formula; symmetry; functional; estimated energy gap [eV]
Al₂Ra; I4/mmm; ML-r²SCAN; 0.00
Pd₇Ca; Fm-3m; ML-r²SCAN; 0.00
Np₃Br₁₀Cl₃; Cmce; ML-rev-vdW-DF2; 0.15
C₁₃H₁₅ClN₂O; P2₁; ML-r2SCAN+rVV10; 3.57
Mg2InAlO5; R3m; ML-r²SCAN; 3.01
Au₆Ru₃Al₃MgO₁₆; Pbam; ML-r²SCAN; 0.00
Mg₃LaAs₃; P2₁/m; ML-GGA-PBEsol; 0.66
CuBe₇SbP₇Se₈; Pm; ML-r²SCAN; 0.00
Li6Cd2ZnGe3; Imm2; ML-r2SCAN+rVV10; 0.00
Ge₆O₃N₆; P2₁2₁2₁; ML-r2SCAN+rVV10; 3.21
Sr8Cu2NiAg; R-3; ML-r²SCAN; 0.00
AuNa₂O₂; P4mm; ML-r2SCAN+rVV10; 0.27